Surrogate-model predictions for materials that may not exist (not simulated directly):

When amorphous Sb69P21Sr10 oxide is calculated with ML-r²SCAN with HSE06's shift (remark: a learned potential made the glass; this method failed a lab check), the predicted Tauc gap is 3.52 eV.

When AgAl2Cu3Fe2O8 [P2, monoclinic] (300 K) is calculated with ML-r²SCAN+U, the lattice thermal conductivity κ_pure of isotopically pure material is 11.7 W m⁻¹ K⁻¹.

When AsFMn2O4 [C2/c, monoclinic] is calculated with ML-r²SCAN+U (remark: without LO-TO splitting), the highest Γ-point phonon frequency is 859 1/cm.

When monolayer ZrSe3 on VTe2 is calculated with ML-r²SCAN+rVV10 with HSE06 band edges (remark: this method failed a lab check), the n-type Schottky barrier height is 0.42 eV.

When a H_i center in wurtzite BSb is calculated with an ML model of the study of a defect (r²SCAN+rVV10, against HSE06's band edges) (remark: further charges may be stable), the ΔEf of the defect at midgap under optimal growth conditions for its formation is 2.07 eV.

We ran ML-r2SCAN meta-GGA on the (100) surface plane of Ca3GeS2 [Immm, orthorhombic] and found that its WF is 3.04 eV.

When β-In0.25Ga1.75O3/β-Al0.25In0.5Ga1.25O3 on β-Al0.75In0.25GaO3(001) is calculated with an ML model of a dielectric-dependent hybrid+SOC (remark: this method failed a lab check), the conduction band offset of the second layer with respect to the first layer is -0.03 eV.

When monolayer WSi2N4 on TiS2 is calculated with ML-r²SCAN+rVV10 with HSE06 band edges (remark: this method failed a lab check), the n-type Schottky barrier height is 2.38 eV.